At the ML-HSE06 hybrid DFT level, LiTh2Ti3V4P3N8 in Immm shows a predicted Eg of 0.00 eV. At the ML-r2SCAN meta-GGA level, the amorphous HfSiO4–Ag3Zn interface, with 7 O/nm² at the interface (remark: a learned potential made the glass) shows an unrelaxed W_sep of 2.39 J/m². At the ML-r2SCAN meta-GGA level, amorphous SiO2/HfO2 with a mixed-oxide dipole layer (75% Dy, 25% Ac) (remark: a learned potential made the glass; this method failed a lab check; the HfO2 is largely crystalline) shows a ΔVth of -0.445 V. According to ML-r2SCAN meta-GGA, amorphous 26.6La2O3-31.6TeO2-22.8TiO2-19HfO2 (mol%) (remark: a learned potential made the glass) has a low-frequency dielectric constant of 20.4. According to ML-r2SCAN meta-GGA, crystalline HfRe on amorphous HfO2 (remark: a learned potential made the glass; this method failed a lab check) has a gate electrode EWF of 3.73 eV. At the ML-r2SCAN+rVV10 level, amorphous 74.7ZnO-9.9Ta2O5-15.4TeO2 (mol%) (remark: a learned potential made the glass) shows a ΔEf of -1.95 eV per atom. At the ML-r2SCAN+rVV10 level, Sc2TeS2 in Immm, No. 71 shows an incompressibility of 56 GPa. According to ML-r2SCAN+rVV10 with HSE06 band edges, the Bi(0001)/YF3(001) interface has a φBn of 4.44 eV. At the ML-r2SCAN with HSE06's shift level, amorphous Si75B15Fe10 oxide (remark: a learned potential made the glass; this method failed a lab check) shows a predicted Tauc gap of 5.61 eV. According to ML-r2SCAN meta-GGA, TiNb2N4 in P63/mmc has an αV/3 at 300 K of 6.8 ppm/K. According to ML-r2SCAN meta-GGA, LiNb6FeS12 in P4mm has an intraband plasma frequency of 1.48 eV. At the ML-r2SCAN meta-GGA level, Lu2BeIr2Se6S in P1 shows a predicted Eg of 1.18 eV.